Surrogate-model predictions

estimated hybrid DFT (HSE06) predicts that the Sc_Hf-Lu_Hf associate in polar orthorhombic HfO2 (Pca2_1) (remark: shallow levels aren't counted) has a transition level above valence band (0/-2) of 1.13 eV.